Estimated by a model fitted to DFT

sapphire (aluminum(III) oxide), nearest-neighbor $\mathrm{N_{O}}$–$\mathrm{Ba_{Al}}$ pair
functional: estimated HSE06
E$_{bind}$ (($\mathrm{Ba_{Al}}$-$\mathrm{N_{O}}$)$^{2-}$ formed from $\mathrm{Ba_{Al}}^{-}$ + $\mathrm{N_{O}}^{-}$, energy cost of separating the pair): -0.98 eV

4H-SiC (P63mc), Sb on C's site next to interstitial F
functional: estimated HSE06
E$_{bind}$ (($\mathrm{Sb_{C}}$-$\mathrm{F_{i}}$)$^{+}$ formed from $\mathrm{Sb_{C}}^{2+}$ + $\mathrm{F_{i}}^{-}$, energy cost of separating the pair): 1.5 eV

monoclinic zirconium(IV) oxide (P2$_1$/c, no. 14), nearest-neighbor $\mathrm{Re_{Zr}}$–$\mathrm{Ca_{Zr}}$ pair
functional: estimated HSE06
E$_{bind}$ (Fermi energy at the conduction band edge, energy cost of separating the pair): -0.56 eV

monoclinic hafnium(IV) oxide (P2$_1$/c, no. 14), nearest-neighbor $\mathrm{V_{Hf}}$–$\mathrm{La_{Hf}}$ pair
functional: surrogate HSE06
remark: shallow levels aren't counted
(-/3-) charge transition level above the VBM: 2.14 eV

elemental silicon, nearest-neighbor $\mathrm{Re_{Si}}$–$\mathrm{In_{Si}}$ pair
functional: surrogate HSE06
remark: shallow levels aren't counted
(+/0) charge transition level below the CBM: 0.19 eV

rhombohedral perovskite lanthanum aluminium oxide, nearest-neighbor $\mathrm{Cu_{i}}$–$\mathrm{F_{O}}$ pair
functional: surrogate HSE06
remark: shallow levels aren't counted
(2+/0) charge transition level above the VBM: 4.7 eV

alpha-quartz silicon(IV) oxide, nearest-neighbor $\mathrm{O_{i}}$–$\mathrm{Ba_{Si}}$ pair
functional: surrogate HSE06
E$_{bind}$ (neutral pair from neutral constituents, energy cost of separating the pair): 2.65 eV

gallium mononitride, nearest-neighbor $\mathrm{Fe_{i}}$–$\mathrm{B_{Ga}}$ pair
functional: surrogate HSE06
remark: shallow levels aren't counted
(3+/2+) charge transition level below the CBM: 3 eV

zinc monoxide, nearest-neighbor $\mathrm{Zn_{i}}$–$\mathrm{P_{O}}$ pair
functional: ML-predicted HSE06
E$_{bind}$ (($\mathrm{P_{O}}$-$\mathrm{Zn_{i}}$)$^{3+}$ formed from $\mathrm{P_{O}}^{+}$ + $\mathrm{Zn_{i}}^{2+}$, energy cost of separating the pair): -0.18 eV

wurtzite AlN (P63mc), Li on Al's site next to interstitial Na
functional: surrogate HSE06
E$_{bind}$ (($\mathrm{Li_{Al}}$-$\mathrm{Na_{i}}$)$^{0}$ formed from $\mathrm{Li_{Al}}^{-}$ + $\mathrm{Na_{i}}^{+}$, energy cost of separating the pair): 1.34 eV

zinc-blende SiGe (F-43m), Mg on Ge's site next to Sb on Si's site, an ordered alloy
functional: surrogate HSE06
remark: shallow levels aren't counted
(+/-) charge transition level above the VBM: 0.05 eV

alpha-quartz GeO2 (P3121), F on O's site next to Ti on Ge's site
functional: ML-HSE06
remark: shallow levels aren't counted
(+/-) charge transition level above the VBM: 4.29 eV

In2O3 (Ia-3), As migration by the interstitial mechanism, bixbyite, charge -1
functional: ML-HSE06
migration barrier: 1.32 eV

disilicon dinitride oxide (Cmc2$_1$, no. 36), $\mathrm{Ru_{i}}$ migration, orthorhombic, q=+2
functional: ML-estimated HSE06
migration barrier: 0.87 eV

2H-moly disulfide (P6$_3$/mmc, no. 194), nearest-neighbor $\mathrm{Ti_{Mo}}$–$\mathrm{Ca_{Mo}}$ pair
functional: estimated HSE06
remark: shallow levels aren't counted
(-/2-) charge transition level above the VBM: 0.7 eV

MgO (Fm-3m), Sc on Mg's site next to interstitial N
functional: ML-HSE06
remark: shallow levels aren't counted
(2+/+) charge transition level above the VBM: 1.65 eV